Approximate values from a learned model for real and hypothetical materials (not calculations):

- KIrZn (#187): ML-DFT-r2SCAN electrical resistivity at 300 K 20.4 μΩ cm
- Mg2CdB2 (#166): ML-DFT-r2SCAN modulus of rigidity 50 GPa
- BaLaCuS3 (#62), (101) face: ML-DFT-r2SCAN valence band maximum below the vacuum level 4.57 eV
- yttrium orthoaluminate/sodium antimonate, coherently strained to (001)-oriented SrTiO3: an ML model of a dielectric-dependent hybrid + SOC (remark: this method failed a lab check) CBM of NaSbO3 relative to YAlO3 -4.04 eV